Within ML-r2SCAN+rVV10, NbAsPCl13 (Cmc21) is found to have a Debye-averaged speed of sound of 1.56 km/s.
YbMg₆In₂Bi₂Sb₂ (Pm) was studied in ML-r2SCAN+rVV10, where its Debye-averaged speed of sound equals 2.20 km/s.
Within ML-r2SCAN, YMg3Ti8 (R3m) is found to have a Debye-averaged speed of sound of 3.38 km/s.
Ti3Mo2Au (P4/mmm) was studied in ML-r2SCAN, where its Debye-averaged speed of sound equals 2.33 km/s.
ScSnO₂ (R3̄m) was studied in ML-r2SCAN+rVV10, where its Debye-averaged speed of sound equals 3.63 km/s.
PdCu₈Sn₃ (Cmcm) was studied in ML-r2SCAN, where its Debye-averaged speed of sound equals 2.43 km/s.
Within ML-r2SCAN+rVV10, Tl₃Zn₂GaTe₈ (P4̄2m) is found to have a Debye-averaged speed of sound of 1.67 km/s.
La₄IrPtAg₂ (P2/m) was studied in ML-r2SCAN, where its Debye-averaged speed of sound equals 1.71 km/s.
In₄Nb₂O₁₁ (P3̄m1) was studied in ML-r2SCAN, where its Debye-averaged speed of sound equals 3.15 km/s.
Within ML-r2SCAN, Zr₂Ga₁₀Ni₃Ir₅ (P1) is found to have a Debye-averaged speed of sound of 2.72 km/s.
Within ML-r2SCAN, K₂Sc₂SnTe₆ (C2/m) is found to have a Debye-averaged speed of sound of 1.96 km/s.
InLa₂ (P2/m) was studied in ML-r2SCAN, where its Debye-averaged speed of sound equals 1.85 km/s.
Within ML-r2SCAN+U, Be2Ni(BO3)2 (C2/m) is found to have a Debye-averaged speed of sound of 5.64 km/s.
Ca₂ErSiSn₂Au₄ (P3m1) was studied in ML-r2SCAN, where its Debye-averaged speed of sound equals 2.00 km/s.
AlSiSn₃TeSe₂ (P3m1) was studied in ML-r2SCAN+rVV10, where its Debye-averaged speed of sound equals 1.86 km/s.
Within ML-r2SCAN, MgCa₂CuF₈ (P1̄) is found to have a Debye-averaged speed of sound of 3.49 km/s.